{"compound": "orthorhombic Ag3KS4Sn", "space_group": "Pmmn", "method": "ML-r2SCAN+rVV10", "mean electron mass [m_e]": 0.28}
{"compound": "rhombohedral Br6HgLi2Pb", "space_group": "R3", "method": "ML-r2SCAN+rVV10", "mean electron mass [m_e]": 0.9}
{"compound": "Ba14Am7MnW7O43", "space_group": "C2/m", "method": "ML-r2SCAN+rVV10", "mean electron mass [m_e]": 4}
{"compound": "CuTeCl5", "space_group": "P-1", "method": "ML-r2SCAN+U+rVV10", "mean electron mass [m_e]": 1.5}
{"compound": "trigonal Cl6InNiTl", "space_group": "P312", "method": "ML-r2SCAN+U+rVV10", "mean electron mass [m_e]": 10}
{"compound": "rhombohedral AsDyOZn", "space_group": "R-3m", "method": "ML-r²SCAN", "mean electron mass [m_e]": 0.6}
{"compound": "orthorhombic B2BaSe6", "space_group": "Cmce", "method": "ML-r2SCAN+rVV10", "mean electron mass [m_e]": 1.3}
{"compound": "monoclinic C5H4Cl2Cu3I3", "space_group": "P21", "method": "ML-r2SCAN+rVV10", "mean electron mass [m_e]": 3}
{"compound": "monoclinic F6Tl2W", "space_group": "C2/m", "method": "ML-r2SCAN+U", "mean electron mass [m_e]": 3}
{"compound": "rhombohedral AsI6Np3O28Ti2", "space_group": "R3", "method": "ML-r²SCAN", "mean electron mass [m_e]": 12}
{"compound": "monoclinic Al2As4BeGe2Sr4", "space_group": "P21/m", "method": "ML-HSE06 with spin-orbit coupling where it matters, over all directions", "mean electron mass [m_e]": 0.4}
{"compound": "rhombohedral Au4GdO9Y", "space_group": "R3m", "method": "ML-r²SCAN", "mean electron mass [m_e]": 1.3}